N14Sb8S4 (Cc)
functional: ML-DFT-HSE06
predicted band gap: 0.33 eV

TeCaZnP2 (Cmc21)
functional: ML-DFT-r2SCAN
static dielectric constant: 15.8

Cu3Ag4Ga (R-3m), (11-20) surface
functional: ML-DFT-r2SCAN
surface energy: 1.08 J/m2

β-W (100) contact on ZnO (11-20)
functional: ML-r2SCAN+rVV10 with HSE06 band edges
remark: this method failed a lab check
electron barrier: 0.02 eV

Cs3Al2Bi3 (P21/m), Co on Bi's site
functional: ML-r2SCAN with HSE06 band edges
remark: further charges may be stable
transition level above valence band (0/-1): 0.48 eV

ZnAl2N4 (P-42m)
functional: ML-r2SCAN+rVV10
remark: without LO-TO splitting
highest zone-center phonon frequency: 1199 cm-1

(100)-oriented Hf4N surface (Pm-3m)
functional: an ML model of the study of adsorption in HSE06+D4 (starting from r2SCAN+rVV10's structures)
adsorption energy of S by HSE06+D4: -3.88 eV

HfIr3 (111) grown on LaSb (100)
functional: ML-r2SCAN+rVV10
remark: this method failed a lab check
work of separation: 2.58 J/m²